Values estimated by a neural network for possibly hypothetical materials (not calculations):

| Compound | Symmetry | System | Method | Remark | Transition level above valence band (0/-1) [eV] |
|---|---|---|---|---|---|
| Sc$_{6}$InN$_{7}$ | P-3m1, #164 | nitrogen-on-scandium antisite (N$_\text{Sc}$) | ML-DFT-HSE06 | further charges may be stable | 1.08 |
| Ba$_{4}$Nb$_{2}$TeO$_{12}$ | R3m, #160 | nitrogen on the oxygen site (N$_\text{O}$) | ML-DFT-HSE06 | further charges may be stable | 1.58 |
| BaGa$_{2}$Se$_{4}$ | I422, #97 | barium-on-gallium antisite (Ba$_\text{Ga}$) | ML-r2SCAN+rVV10 with HSE06 band edges | further charges may be stable | 0.98 |
| BaPdS$_{2}$ | Cmcm, #63 | nitrogen on the sulfur site (N$_\text{S}$) | ML-DFT-HSE06 | further charges may be stable | 1.22 |
| LaOF | P4/nmm | Hf on La's site | ML-r2SCAN with HSE06 band edges | further charges may be stable | 4.81 |
| AsON | P21 | As on N's site | ML-DD-RSH-CAM | further charges may be stable | 4.10 |
| ZrNiSn (zirconium nickel stannide) | F-43m, #216 | gallium on the tin site (Ga$_\text{Sn}$) | ML-DFT-HSE06 | further charges may be stable | 0.02 |
| BeSiAs$_{2}$ | I-42d, #122 | sodium on the beryllium site (Na$_\text{Be}$) | ML-DD-RSH-CAM | further charges may be stable | 0.14 |
| BaSe3 | P-421m | Sb on Se's site | ML-DFT-HSE06 | further charges may be stable | 0.96 |
| BaZnSnS$_{4}$ | Fdd2, #43 | magnesium on the sulfur site (Mg$_\text{S}$) | ML-DD-RSH-CAM | further charges may be stable | 3.37 |
| SrS$_{3}$ (strontium trisulfide) | P-42$_{1}$m, #113 | fluorine on the sulfur site (F$_\text{S}$) | ML-DFT-HSE06 | further charges may be stable | 0.85 |
| NiSe2 | Pnnm | Ta on Se's site | ML-DD-RSH-CAM | further charges may be stable | 0.95 |
| GeSeS | P2$_{1}$/c, #14 | gallium on the germanium site (Ga$_\text{Ge}$) | ML-DFT-HSE06 | further charges may be stable | 0.60 |
| Rb$_{5}$Y$_{2}$Si$_{4}$O$_{13}$F | P2$_{1}$/m, #11 | oxygen-on-fluorine antisite (O$_\text{F}$) | ML-DFT-HSE06 | further charges may be stable | 1.72 |
| Sr$_{2}$As$_{2}$O$_{7}$ (strontium diarsenate) | C2/m, #12 | arsenic vacancy (V$_\text{As}$) | ML-DFT-HSE06 | further charges may be stable | 3.07 |
| MgHgTe2 | R3m | Hg on Te's site | ML-DD-RSH-CAM | further charges may be stable | 1.40 |